Compound; Space group; Functional; Result
YZn4Ga2CuAu; Cmcm, no. 63; ML-DFT (r2SCAN); plasma energy ħω_p 4.80 eV
Ba2Sr3La10Co5; Amm2, no. 38; ML-DFT (r2SCAN); plasma energy ħω_p 1.53 eV
Ti6Be6Cr20B3C20; Cmmm; ML-DFT (r2SCAN); ħω_p (r²SCAN) 1.80 eV
Ta2NbMo5; I4/mmm, no. 139; ML-DFT (r2SCAN); plasma energy ħω_p 7.49 eV
Tc2Ru2C; P63/mmc, no. 194; ML-DFT (r2SCAN); plasma energy ħω_p 5.96 eV
Dy2BiSe; Pnma, no. 62; an ML model of the bands' velocities (r2SCAN, with PBEsol's spin-orbit correction); ħω_p (r²SCAN) 2.34 eV
BaAu2Al4; Pnma; ML-DFT (r2SCAN); plasma energy ħω_p 3.65 eV
CaCoCuGa; F-43m, no. 216; ML-DFT (r2SCAN); plasma energy ħω_p 3.99 eV